The following values are all machine-learning estimates of the named functional's results, rather than calculations or measurements. Some random noise has been added.

Property: neutral complex binding energy; system: the first-neighbour pair formed by an added Co atom on top of the layer and the Ti_Mo substitutional defect in monolayer MoS2; ML-predicted HSE06 value: 2.1 eV.
The binding energy (positive if they attract) (between neutral defects) obtained with ML-predicted HSE06 for Fe on Si's site next to interstitial O in 4H-SiC (P63mc) is about 1.76 eV.
For the complex formed by Na in an interstitial position and Mn in an interstitial position (Na_i–Mn_i) in tetragonal STO (I4/mcm), the complex binding energy (neutral defects, isolated defects minus complex) expected from ML-predicted HSE06 is 0.9 eV.
Question: For a nearest-neighbor Va_Y–Si_O pair in C-type yttrium oxide, what is the association energy (positive means attraction) for neutral defects in ML-predicted HSE06? Answer: 6.8 eV.
If you need the binding energy (positive if they attract) (between neutral defects) for Cd on Sn's site next to interstitial Zn in rutile SnO2 (P42/mnm), ML-predicted HSE06 gives about 4.12 eV.
The ML-predicted HSE06 prediction for the pairing energy for neutral defects (energy cost of separating the pair) of the Sb_O–Nb_i complex in monoclinic ZrO2 (P21/c, No. 14) is about 3.2 eV.
Note on a Nb_Al-V_La pair in rhombohedral lanthanum aluminium oxide (R-3c, No. 167): binding energy (positive if they attract) (between neutral defects) with ML-predicted HSE06 is 5.1 eV.
The value we adopt for the ML-predicted HSE06 association energy for neutral pair from neutral constituents (energy cost of separating the pair) of substitutional Sb on the Ga site adjacent to the Mo interstitial in gallium monophosphide is 0.8 eV.
For a pair made of Pd incorporated on the W sublattice and vanadium incorporated on the W sublattice in 2H-Se₂W, the pair binding energy (positive if bound) for neutral defects expected from ML-predicted HSE06 is about 0.6 eV.
For a nearest-neighbor Au_La–Ru_i pair in hexagonal lanthanum(III) oxide (No. 164), ML-predicted HSE06 gives the binding energy of the complex for neutral defects (energy cost of separating the pair) as about 4.54 eV.
When Cd on Ga's site next to interstitial Pd in CuAu-I ordered InGaAs2 (P-4m2, an ordered alloy) is treated with ML-predicted HSE06, the binding energy (positive if they attract) (between neutral defects) is about 0.62 eV.
Modelling P on Ti's site next to interstitial Ta in tetragonal SrTiO3 (I4/mcm) with ML-predicted HSE06, one finds that the binding energy of the complex for neutral defects (positive = bound) is 2.67 eV.
Applied to the complex formed by a Li interstitial and a Zn interstitial in 4H-carborundum, ML-predicted HSE06 gives the binding energy E$_{b}$ (neutral defects, positive means attraction) as 1.0 eV.
For the complex binding energy (neutral pair from neutral constituents, energy cost of separating the pair) of a Pt substitutional on Al paired with a Ga substitutional on Al in theta-aluminum(III) oxide, ML-predicted HSE06 yields 0.30 eV.
For the Zr interstitial neighboring a Bi dopant on a Si site in zinc-blende SiC, we find the ML-predicted HSE06 pair binding energy (positive means attraction) for neutral pair from neutral constituents to be 0.7 eV.
The ML-predicted HSE06 binding energy Eb (positive = bound) for neutral pair from neutral constituents for a strontium–niobium defect pair (Sr_Ga–Nb_i) in alpha-GaN is about 3.7 eV.
Entry for the (Pt_{i}–Fe_{Zn}) defect complex in wurtzite zinc monoxide (P63mc): ML-predicted HSE06 Eb (energy cost of separating the pair) for neutral defects = about 1.1 eV.
ML-predicted HSE06 pairing energy (energy cost of separating the pair) for neutral pair from neutral constituents for Ge on W's site next to Nb on W's site in 2H-WS2 (P63/mmc): 0.02 eV.
